Neither calculated nor measured, every value below is a machine-learned model's estimate of what the named method would find. Some random noise has been added.

Estimated relaxed work of separation (cost per unit area of detaching the film, with the impurity on the more favourable face) for a layer of Ag(001) on a substrate of CaF2(111) (fluorite type) with Si at a coverage of 1/4 ML sandwiched between them (remark: this method failed a lab check: a work of adhesion's change between two substrates) (estimated r²SCAN+rVV10): about 0.41 J m-2.
Estimated r²SCAN | GaN(11-20) (wurtzite type) coated with Sb(0001), with S impurities at 7.0e14 cm⁻² at the boundary (remark: not checked against measurements) | relaxed interfacial work of separation | 0.12 J m-2
For the Mo(110)/La2O3(0001) (A-type sesquioxide type) interface after the addition of C at a dose of 2.8e14 cm^-2 (remark: this method failed a lab check: a work of adhesion's change between two substrates), we find the estimated r²SCAN+rVV10 relaxed work of separation (cost per unit area of detaching the film, with the impurity on the more favourable face) to be 1.47 J m-2.
The relaxed film-substrate work of separation obtained with estimated r²SCAN for Cu(111)/WO3(010) (monoclinic tungsten trioxide type) with Mg at a coverage of 0.45 ML between film and substrate (remark: not checked against measurements) is 1.35 J m-2.
Applied to Sb(0001) in contact with NiSi(111) (MnP type) across an interface containing 0.86 ML of Mg (remark: not checked against measurements), estimated r²SCAN gives the interfacial work of separation as 1.0 J m-2.
Method: estimated r²SCAN; property: relaxed work of separation (impurity left on the energetically preferred surface); structure: Ca(111) on Ti-ended Ti2AlC(0001) (211 MAX type) with S at 1.86 monolayer coverage trapped beneath the film (remark: not checked against measurements); value: 2.8 J m-2.
